# Approximate values from a learned model (not simulated directly)

When TiPd₆Pt [P4/mmm] is calculated with ML-r²SCAN, the ħω_p is 4.17 eV.
We ran ML-r2SCAN+rVV10 on La₃YSe₆ [P2₁/c] and found that its hole effective mass m_p* is 0.83 mₑ.
We ran ML-r²SCAN on Cu at infinite dilution in magnesium metal [I4₁/amd] and found that its impurity solution energy relative to its pure element is 0.28 eV.
We ran ML-r²SCAN on Ga₄SbP₃ [P4̄3m] and found that its high-frequency relative permittivity is 11.0.